Machine-learning estimates, not calculations

{"compound": "CdBr2(0001) [4H polytype]/hexagonal BN(0001) interface", "method": "ML-predicted r2SCAN+rVV10", "work of separation [J/m2]": 0.26}
{"compound": "Sr3Sn2O7(100)/AuBr(001) interface", "method": "ML-predicted r2SCAN+rVV10", "work of separation [J/m2]": 0.34}